Estimated by a model fitted to DFT

cubic HfO2(111)/hexagonal MnTe(0001)
functional: ML-r²SCAN+rVV10
W_sep: 0.27 J/m²

film of Cu(111) on Bi2O3(010) (bismite structure)
functional: ML-r²SCAN+rVV10
remark: this method failed a lab check: a work of adhesion's change between two substrates
W_sep: 0.74 J/m²

CuPd(110) on Zr-ended CaZrO3(010) (orthorhombic perovskite structure)
functional: ML-r²SCAN+rVV10
remark: this method failed a lab check: a work of adhesion's change between two substrates
W_sep: 1.39 J/m²

bcc W(100)/cubic LaPd3(110)
functional: ML-r²SCAN+rVV10
W_sep: 4.25 J/m²

cubic YPt3(100)/tetragonal MnAl(001)
functional: ML-r²SCAN+rVV10
W_sep: 5.16 J/m²

bcc W(100)/orthorhombic ScSi(111)
functional: ML-r²SCAN+rVV10
W_sep: 4.13 J/m²

orthorhombic Pd3Te2(010)/cubic ZnAl2O4(100)
functional: ML-r²SCAN+rVV10
remark: this method failed a lab check: work of separation
W_sep: 1.05 J/m²

cubic TmAu(111)/orthorhombic ZrPtGe(001)
functional: ML-r²SCAN+rVV10
W_sep: 3.05 J/m²

film of Nb(110) on Y2Si2O7(110) (thortveitite structure)
functional: ML-r²SCAN+rVV10
remark: this method failed a lab check: a work of adhesion's change between two substrates
W_sep: 1.55 J/m²

cubic Cu3Au(110)/tetragonal TaMoN(001)
functional: ML-r²SCAN+rVV10
W_sep: 1.93 J/m²

fcc Pt(110)/tetragonal CdGeAs2(100)
functional: ML-r²SCAN+rVV10
remark: this method failed a lab check: work of separation
W_sep: 2.9 J/m²

AlB2-type YSi2(10-11)/orthorhombic PtSi(101)
functional: ML-r²SCAN+rVV10
W_sep: 2.2 J/m²

cubic Ca(100)/bcc Cs(110)
functional: ML-r²SCAN+rVV10
W_sep: 0.34 J/m²

cubic LuPd(100)/hexagonal NiSb(0001)
functional: ML-r²SCAN+rVV10
W_sep: 3.92 J/m²

Ibam Ti6Ge5(010) on Fm-3m Pt(100)
functional: ML-r²SCAN+rVV10
W_sep: 4.91 J/m²

sillenite Bi12GeO20(100)/rock-salt NaI(100)
functional: ML-r²SCAN+rVV10
W_sep: 0.43 J/m²

film of Al(111) on TiO2(001) (brookite structure)
functional: ML-r²SCAN+rVV10
remark: this method failed a lab check: a work of adhesion's change between two substrates
W_sep: 1.27 J/m²

α-SnWO4(010)/c-BN(110)
functional: ML-r²SCAN+rVV10
W_sep: 0.36 J/m²

I41/amd Sn(101) on Fm-3m Rh(110)
functional: ML-r²SCAN+rVV10
W_sep: 3.91 J/m²

cubic NiMnSb(100)/tetragonal HfH2(101)
functional: ML-r²SCAN+rVV10
W_sep: 2.59 J/m²

Zr(0001) on HfO2(210) (polar orthorhombic hafnia structure)
functional: ML-r²SCAN+rVV10
remark: this method failed a lab check: a work of adhesion's change between two substrates
W_sep: 2.14 J/m²

Fm-3m Th(110) on P63/mmc V2GaC(10-10)
functional: ML-r²SCAN+rVV10
W_sep: 2.54 J/m²

cubic CoSi(100)/cubic SrMg(110)
functional: ML-r²SCAN+rVV10
W_sep: 2.2 J/m²

monoclinic TaON(100)/monoclinic YTaO4(001)
functional: ML-r²SCAN+rVV10
W_sep: 2.58 J/m²